{"formula": "KYbS2", "sg": "R-3m, #166", "xc": "ML-r²SCAN+rVV10", "frequency of the highest phonon mode [cm⁻¹]": 291}
{"formula": "TePt2ZnAl2", "sg": "P-3m1, #164", "xc": "ML-r2SCAN", "reflectance trough wavelength [nm]": 450}
{"formula": "LaAc3O6", "sg": "C2/c, #15", "xc": "ML-r2SCAN", "hydrostatic pressure coefficient of the energy gap [meV/GPa]": 17}
{"formula": "Ac8Ge3Te5", "sg": "R-3m, #166", "xc": "ML-r²SCAN+rVV10", "minimum Drude plasma frequency over polarization directions [eV]": 3.03}
{"formula": "Pr4GaPS2", "sg": "P2/m", "xc": "ML-r²SCAN+rVV10", "maximum ρλ over the transport axes [×10⁻¹⁶ Ω m²]": 55}
{"formula": "Hf2TiAu", "sg": "P4/mmm, #123", "xc": "ML-r2SCAN", "hyperbolic bandwidth [eV]": 0.000}
{"formula": "film of Cu3Al(001) on InGaP2(100) [zincblende (110)]", "xc": "ML-r²SCAN+rVV10 with HSE06 band edges", "remark": "this method failed a lab check", "Schottky barrier height for holes [eV]": 0.98}
{"formula": "YHfZr", "sg": "P4/nmm, #129", "xc": "ML-r2SCAN", "N(EF) with SOC [per eV per atom]": 1.16}
{"formula": "Gd3Pu2Cr9B12O39", "sg": "R32, #155", "xc": "ML-HSE06", "birefringence Δn": 0.056}
{"formula": "TiNb5Ga2Mo", "sg": "Pnma, #62", "xc": "ML-r2SCAN", "atomization energy per atom [eV atom⁻¹]": 5.63}
{"formula": "Sr2Ca6SiAu13", "sg": "P312, #149", "xc": "ML-r2SCAN", "minimum Drude plasma frequency over polarization directions [eV]": 2.73}
{"formula": "InCu5Ge2", "sg": "P4/mmm, #123", "xc": "ML-r2SCAN", "incompressibility K [GPa]": 110}
{"formula": "Mg4CuAg5", "sg": "C2/m, #12", "xc": "ML-r2SCAN", "ε2 at 633 nm": 8.9}
{"formula": "Zr6Ag2Rh", "sg": "Immm", "xc": "ML-r2SCAN", "ε2 at 2 eV excluding the intraband (Drude) term": 22.9}
{"formula": "Tb2Ni3Si5", "sg": "Ibam, #72", "xc": "ML-r2SCAN", "universal anisotropy factor AU": 0.269}
{"formula": "La2Mg4Al2Ga5Fe5", "sg": "Pmn2_1, #31", "xc": "ML-r2SCAN", "incompressibility K [GPa]": 73}